Rough figures, taken from calculations and perturbed at random

Within approximate HSE06, Sc on Hf's site next to Ti on Hf's site in monoclinic HfO2 (P21/c) is found to have an energy of the -2/-3 transition above the valence band top of 5.63 eV.